amorphous Ge$_{24}$Sb$_{16}$Te$_{60}$ by ML-r2SCAN+rVV10 (remark: a learned potential made the glass) -> mean coordination 2.7
amorphous As$_{78}$Te$_{22}$ by ML-r2SCAN+rVV10 (remark: a learned potential made the glass) -> mean coordination 2.8
amorphous As$_{3}$Sb$_{41}$Se$_{19}$S$_{37}$ by ML-r2SCAN+rVV10 (remark: a learned potential made the glass) -> mean coordination 2.5
amorphous Ge$_{8}$Se$_{13}$S$_{79}$ by ML-r2SCAN+rVV10 (remark: a learned potential made the glass) -> mean coordination 2.1
amorphous In$_{13}$Te$_{14}$Se$_{73}$ by ML-r2SCAN+rVV10 (remark: a learned potential made the glass) -> mean coordination 2.6
amorphous Ca$_{47}$Sn$_{32}$In$_{21}$ by ML-r2SCAN+rVV10 (remark: a learned potential made the glass) -> mean coordination 8.9
amorphous In61B33C6 at 2.526 g/cm³ by ML-r2SCAN+rVV10 (remark: a learned potential made the glass; the potential biases the coordination) -> mean coordination 4.8
amorphous Fe49Cu25Si13B13 by ML-r2SCAN meta-GGA (remark: a learned potential made the glass) -> mean coordination 12.1
amorphous Si$_{36}$C$_{44}$N$_{20}$ (mass density 2.998 g cm⁻³) by ML-r2SCAN+rVV10 (remark: a learned potential made the glass; the potential biases the coordination) -> mean coordination 3.6
amorphous Sb74In19K7 by ML-r2SCAN+rVV10 (remark: a learned potential made the glass) -> mean coordination 4.1
amorphous Hf$_{57}$Al$_{39}$Ca$_{4}$ by ML-r2SCAN meta-GGA (remark: a learned potential made the glass) -> mean coordination 12.1
amorphous Sb23Se77 by ML-r2SCAN+rVV10 (remark: a learned potential made the glass) -> mean coordination 2.3
amorphous C43Fe44N13 at 2.682 g/cm³ by ML-r2SCAN+rVV10 (remark: a learned potential made the glass; the potential biases the coordination) -> mean coordination 5.5
amorphous Ge$_{21}$As$_{25}$Te$_{54}$ by ML-r2SCAN+rVV10 (remark: a learned potential made the glass) -> mean coordination 2.7
amorphous In$_{30}$Se$_{70}$ by ML-r2SCAN+rVV10 (remark: a learned potential made the glass) -> mean coordination 3.4
amorphous Fe$_{46}$Ta$_{25}$N$_{21}$H$_{8}$ (mass density 3.049 g cm⁻³) by ML-r2SCAN+rVV10 (remark: a learned potential made the glass; the potential biases the coordination) -> mean coordination 7.8